Within ML-r2SCAN with HSE06 band edges, GaN(0001) contacted by ErGa3 (remark: this method failed a lab check; 4f levels left out) is found to have an electron barrier of 0.82 eV.
Within ML-r2SCAN with HSE06 band edges, α-Ga2O3(0001) contacted by Hf2Cu (remark: this method failed a lab check) is found to have an electron barrier of -0.08 eV.
Within ML-r2SCAN with HSE06 band edges, 3C-SiC(001) contacted by ZrAs (remark: this method failed a lab check) is found to have an electron barrier of 0.43 eV.
Within ML-r2SCAN with HSE06 band edges, AlGaN2(10-10) contacted by Hf3Si2 (remark: this method failed a lab check) is found to have an electron barrier of 1.40 eV.
Within ML-r2SCAN with HSE06 band edges, Ge(110) contacted by V3Pd (remark: this method failed a lab check) is found to have an electron barrier of 0.56 eV.
ZnTe(110) contacted by YRh was studied in ML-r2SCAN with HSE06 band edges (remark: this method failed a lab check), where its electron barrier equals 0.72 eV.
Within ML-r2SCAN with HSE06 band edges, α-Ga2O3(0001) contacted by ErBi (remark: this method failed a lab check; 4f levels left out) is found to have an electron barrier of 0.21 eV.
Within ML-r2SCAN with HSE06 band edges, TaB on InAlP2(001) (remark: this method failed a lab check) is found to have an electron barrier of 1.14 eV.
BaGe on InAlAs2(001) was studied in ML-r2SCAN with HSE06 band edges (remark: this method failed a lab check), where its electron barrier equals 0.30 eV.
Within ML-r2SCAN with HSE06 band edges, c-BN(001) contacted by NiGe (remark: this method failed a lab check) is found to have an electron barrier of 3.30 eV.
Within ML-r2SCAN with HSE06 band edges, ZnO(0001) contacted by Ti3Ir (remark: this method failed a lab check) is found to have an electron barrier of -0.60 eV.
Within ML-r2SCAN with HSE06 band edges, CdSe(000-1) contacted by VSi2 (remark: this method failed a lab check) is found to have an electron barrier of 0.06 eV.
Within ML-r2SCAN with HSE06 band edges, InGaAs2(001) contacted by NiSb2 (remark: this method failed a lab check) is found to have an electron barrier of 0.09 eV.
GaN(0001) contacted by Ti5Sn3 was studied in ML-r2SCAN with HSE06 band edges (remark: this method failed a lab check), where its electron barrier equals 0.31 eV.
Within ML-r2SCAN with HSE06 band edges, β-Ga2O3(-201) contacted by ZrOs2 (remark: this method failed a lab check) is found to have an electron barrier of -0.11 eV.
6H-SiC(0001) contacted by YNi was studied in ML-r2SCAN with HSE06 band edges (remark: this method failed a lab check), where its electron barrier equals 0.89 eV.
SiGe(110) contacted by CoGa was studied in ML-r2SCAN with HSE06 band edges (remark: this method failed a lab check), where its electron barrier equals 0.66 eV.
Within ML-r2SCAN with HSE06 band edges, Ga2AsSb(001) contacted by NbSi2 (remark: this method failed a lab check) is found to have an electron barrier of 0.12 eV.
Within ML-r2SCAN with HSE06 band edges, Zr5Si3 on GaN(10-10) (remark: this method failed a lab check) is found to have an electron barrier of 0.80 eV.
AlP(110) contacted by LaCu2 was studied in ML-r2SCAN with HSE06 band edges (remark: this method failed a lab check), where its electron barrier equals 0.57 eV.
Within ML-r2SCAN with HSE06 band edges, SiGe(110) contacted by NbCrN (remark: this method failed a lab check) is found to have an electron barrier of 0.65 eV.
Within ML-r2SCAN with HSE06 band edges, AlGaSb2(001) contacted by ScB2 (remark: this method failed a lab check) is found to have an electron barrier of 0.44 eV.
GaAs(001) contacted by TaCr2 was studied in ML-r2SCAN with HSE06 band edges (remark: this method failed a lab check), where its electron barrier equals 0.64 eV.
Within ML-r2SCAN with HSE06 band edges, ZnO(10-10) contacted by Ni2In (remark: this method failed a lab check) is found to have an electron barrier of 0.07 eV.